Estimates from a network trained on simulations for known or invented materials.

Task: estimate the ML model of a dielectric-dependent hybrid + SOC result for LaAlO3/YLuO3 on AgSbO3(001) (remark: this method failed a lab check).
Answer: E$_c$(YLuO$_3$) - E$_c$(LaAlO$_3$) 1.26 eV

Task: estimate the ML-DFT-r2SCAN result for a Ru$_3$Al gate on amorphous SiO$_2$ (remark: a learned potential made the glass).
Answer: rigid work of separation 0.96 J/m²

Task: estimate the ML-r2SCAN+rVV10 result for cubic GaAs(100) with an orthorhombic FeSe$_2$(101) overlayer (remark: this method failed a lab check).
Answer: work of separation 1.06 J/m²

Task: estimate the ML-r2SCAN with hybrid band edges result for an amorphous Hf$_x$B$_{1-x}$O$_2$ (x = 0.7)/Si stack (remark: a learned potential made the glass; this method failed a lab check).
Answer: CBO (Hf$_{0.7}$B$_{0.3}$O$_2$ relative to Si) 1.71 eV

Task: estimate the ML-r2SCAN+rVV10 with HSE06 band edges result for the cubic ScAl$_3$(110)/monoclinic LaTaO$_4$(100) contact (remark: this method failed a lab check).
Answer: Φ$_{Bn}$ 0.31 eV

Task: estimate the ML-DFT-r2SCAN result for BaLaTlS3 (space group Cmc21).
Answer: static ε$_r$ 17.8

Q: What does ML-DFT-r2SCAN give for Y$_2$MgS$_4$ (space group Fd-3m, no. 227) (remark: without LO-TO splitting)?
A: The highest optical phonon frequency at Γ is 344 cm⁻¹.

Task: estimate the ML-DFT-HSE06 result for Li$_{\mathrm{Pb}}$ in PbO (space group Pbcm, no. 57) (remark: further charges may be stable).
Answer: (0/-1) defect level above the top of the valence band 0.34 eV

Task: estimate the ML-r2SCAN+rVV10 result for rhombohedral BaTiF$_6$(11-20) with a tetragonal TaNi$_2$(001) overlayer (remark: this method failed a lab check).
Answer: work of separation 0.54 J/m²

Q: What does ML-r2SCAN+rVV10 give for Ir(001) on a cubic perovskite-structured SrMoO$_3$(110) substrate (remark: this method failed a lab check)?
A: The work of separation is 2.75 J/m².

Q: What does ML-r2SCAN+rVV10 give for hexagonal MoS$_2$(0001) with a rhombohedral CdCl$_2$(0001) overlayer (remark: this method failed a lab check)?
A: The work of separation is 0.23 J/m².

Q: What does ML-r2SCAN+rVV10 with HSE06 band edges give for hexagonal ZnO(11-20) on a cubic MgS(100) substrate?
A: The E$_v$(ZnO) - E$_v$(MgS) is -0.92 eV.